tetragonal Be4As2Te in P4_2/nmc, native Be interstitial / ML-r²SCAN+rVV10 with HSE06 band edges (remark: further charges may be stable) / donor level (+1/0) above E_v: 1.16 eV
monoclinic Tb2WO6 in P2/c, W antisite on the Tb site / ML-HSE06 (remark: further charges may be stable; 4f levels left out) / donor level (+1/0) above E_v: 3.80 eV
wurtz-stannite Cu2MgSiSe4, substitutional Ag impurity at the Mg site / ML-r²SCAN with HSE06 band edges (remark: further charges may be stable) / donor level (+1/0) above E_v: 0.01 eV
monoclinic ZrO2 in P2_1/c, substitutional Cl impurity at the O site / ML-r2SCAN (remark: further charges may be stable) / donor level (+1/0) above E_v: 4.78 eV